Surrogate-model predictions

Compound & Symmetry & System & Method & Remark & Result \\
\hline
Al2O3 & C2/m & Sr migration by the interstitial mechanism, θ-phase, charge +2 & surrogate r2SCAN & - & migration barrier 1.08 eV \\
alpha-quartz silicon dioxide & - & complex of interstitial O and N replacing O & estimated HSE06 & shallow levels aren't counted & transition level above valence band (+2/+1) 0.43 eV \\
anatase TiO2 & I41/amd & Li on Ti's site next to N on O's site & ML-HSE06 & shallow levels aren't counted & transition level above valence band (+4/+2) 1.86 eV \\
h-BN & P63/mmc & C on B's site next to Ge on B's site & ML-estimated HSE06 & shallow levels aren't counted & transition level above valence band (+1/0) 2.23 eV \\
bixbyite yttria & Ia3̄, #206 & diffusion of interstitial Hf, q=+4 & ML-predicted r2SCAN & - & migration barrier 2.07 eV \\
m-hafnia & - & complex of Sn replacing Hf and Ag replacing Hf & estimated HSE06 & shallow levels aren't counted & transition level above valence band (0/-1) 0.88 eV \\
monoclinic zirconium dioxide & P2₁/c, #14 & complex of N in an interstitial position and F replacing O & estimated HSE06 & - & binding energy (positive if they attract) (F_O(+1) + N_i(+3) → F_O–N_i(+4)) -0.25 eV \\
gallium antimonide (GaSb) & - & complex of Co in an interstitial position and B replacing Ga & ML-HSE06 & - & binding energy (positive if they attract) (B_Ga(0) + Co_i(+1) → B_Ga–Co_i(+1)) 0.05 eV \\